ML estimates for materials that may not exist (not calculations).

| Compound | Space group | Functional | Hole DOS effective mass [m_e] |
|---|---|---|---|
| orthorhombic La2InCrS6 | Fdd2, no. 43 | ML-r2SCAN | 2.53 |
| monoclinic K2ZrFe2Sn4O14 | C2/m, no. 12 | ML-r2SCAN | 7.3 |
| GaIrV2O8 | Cm | ML-r2SCAN+U | 5.2 |
| γ-TaON | - | ML-r2SCAN | 4.3 |
| orthorhombic SrYAgSe3 | Cmcm, no. 63 | ML-r2SCAN+rVV10 | 0.96 |
| orthorhombic RuS2 | Pnnm, no. 58 | ML-r2SCAN | 1.67 |
| trigonal Ba2CuIrF11 | P32, no. 145 | ML-r2SCAN+U | 16.9 |
| monoclinic BaHgGe3Pb8F32 | P2/c, no. 13 | ML-r2SCAN | 8.4 |
| NASICON-type CsZr2(PO4)3 | - | ML-r2SCAN | 5.1 |
| orthorhombic Sm2Te3 | Pnma, no. 62 | ML-r2SCAN+rVV10 | 0.66 |
| PbGeSe2 | Pmc21 | ML-r2SCAN | 0.82 |
| monoclinic K2Ta3Br9 | C2/m, no. 12 | ML-r2SCAN+rVV10 | 5.1 |
| rhombohedral Li3SrCuTe3 | R3m, no. 160 | ML-r2SCAN+rVV10 | 1.28 |
| orthorhombic Al13In6Sb13Se21S21 | Imm2, no. 44 | ML-r2SCAN | 3.68 |
| orthorhombic K2PbF4 | Pbam, no. 55 | ML-r2SCAN | 5.5 |
| trigonal CaPtIrO6 | P-31c, no. 163 | ML-r2SCAN | 7.8 |
| CH4Eu(SeO4)2 | P21/c | ML-r2SCAN+rVV10 | 10.7 |
| C7H14WNaS9Cr2 | P-1 | ML-r2SCAN+rVV10 | 6.8 |
| triclinic MgMnGa2O5 | P-1, no. 2 | ML-r2SCAN+U | 11.4 |
| CdZnLu4O8 | R3m | ML-r2SCAN | 7.1 |
| monoclinic Ag2ZnSiSe3S | Cm, no. 8 | ML-r2SCAN+rVV10 | 1.73 |
| monoclinic Fe2Te2O7 | C2/m, no. 12 | ML-r2SCAN | 5.4 |
| orthorhombic BiSeBr | Pnma, no. 62 | ML-r2SCAN+rVV10 | 2.43 |
| cubic MgSc2O4 | Fd-3m, no. 227 | ML-r2SCAN | 7.2 |
| orthorhombic C4H5N3 | Cmc21, no. 36 | ML-r2SCAN+rVV10 | 9.0 |
| orthorhombic Mg3In2O6 | Pmc21, no. 26 | ML-r2SCAN | 7.6 |
| Rb2AcNpO6 | Fm-3m | ML-r2SCAN | 7.6 |
| monoclinic CsKCaZrTe4 | C2/m, no. 12 | ML-r2SCAN+rVV10 | 0.93 |
| monoclinic SrSnI4 | C2/m, no. 12 | ML-r2SCAN+rVV10 | 1.55 |
| Sr2InO3I | P4/nmm | ML-r2SCAN+rVV10 | 3.41 |
| BGO (Ge3Bi4O12) | - | ML-r2SCAN | 4.9 |
| monoclinic Li8NbGa7S7O38 | P21, no. 4 | ML-r2SCAN | 10.8 |